Neural-network predictions for real and hypothetical materials

- SrAu4Al2 in I4/mmm, tetragonal: ML-DFT-r2SCAN lowest plasma frequency 5.07 eV